Values estimated by a neural network for materials that may not exist (not first-principles results):

Formula; Functional; Remark; Electron tunneling barrier [eV]
amorphous Ti0.6Ca0.4O1.6/1L MoTe2 gate stack; ML-r2SCAN with hybrid band edges; "a learned potential made the glass; this method failed a lab check"; 1.46
amorphous Sn0.6Zr0.4O2/4H-SiC gate stack; ML-r2SCAN with hybrid band edges; "a learned potential made the glass; this method failed a lab check"; -1.09
amorphous PbO2/GaN gate stack; ML-r2SCAN with hybrid band edges; "a learned potential made the glass; this method failed a lab check"; 0.07
amorphous P0.8Tb0.2O2.3 on GaN; ML-r2SCAN with hybrid band edges; "a learned potential made the glass; this method failed a lab check; 4f levels left out"; 4.58
amorphous Ti0.7Zr0.3O1.71N0.19/GaN gate stack; ML-r2SCAN with hybrid band edges; "a learned potential made the glass; this method failed a lab check"; 0.51
amorphous MgO0.86As0.1/GaN gate stack; ML-r2SCAN with hybrid band edges; "a learned potential made the glass; this method failed a lab check"; 0.45
amorphous Ta0.7Lu0.3O2.2/GaN gate stack; ML-r2SCAN with hybrid band edges; "a learned potential made the glass; this method failed a lab check"; 1.50
amorphous Zr0.8Tm0.2O1.9/GaN gate stack; ML-r2SCAN with hybrid band edges; "a learned potential made the glass; this method failed a lab check; 4f levels left out"; 1.37
amorphous Dy0.9Ta0.1O0.97N0.42/4H-SiC gate stack; ML-r2SCAN with hybrid band edges; "a learned potential made the glass; this method failed a lab check; 4f levels left out"; -0.25
amorphous Sr0.6Zr0.4O1.4/GaN gate stack; ML-r2SCAN with hybrid band edges; "a learned potential made the glass; this method failed a lab check"; 1.67
amorphous GaNdO3/Ge gate stack; ML-r2SCAN with hybrid band edges; "a learned potential made the glass; this method failed a lab check; 4f levels left out"; 1.95
amorphous Hf0.7Zn0.3O1.7/1L MoS2 gate stack; ML-r2SCAN with hybrid band edges; "a learned potential made the glass; this method failed a lab check"; 2.21